Estimates from a network trained on simulations.

With ML-r2SCAN+U, we obtain for WNiYbNaO₆ (P2₁) a hole mass of 8.6 m_e.
Calculations on Cs2MgZnP2 (Ibam) with ML-r2SCAN+rVV10 yield a hole mass of 0.95 m_e.
Calculations on In₂ZnP₄ (I-42d) with ML-r2SCAN+rVV10 yield a hole mass of 0.66 m_e.
With ML-DFT-r2SCAN, we obtain for TlLi₃Rb₂F₆ (C2/m) a hole mass of 3.02 m_e.
Calculations on W₄B₆O₁₅ (R3) with ML-r2SCAN+U yield a hole mass of 11.9 m_e.
Calculations on Ba₆Rb₂Sb₅HO (I4/mcm) with ML-r2SCAN+rVV10 yield a hole mass of 1.08 m_e.
Calculations on Al₂MgSb₂Se₄ (P2₁) with ML-DFT-r2SCAN yield a hole mass of 0.56 m_e.
Calculations on Tl₆Si₂O₇ (P-3) with ML-DFT-r2SCAN yield a hole mass of 1.11 m_e.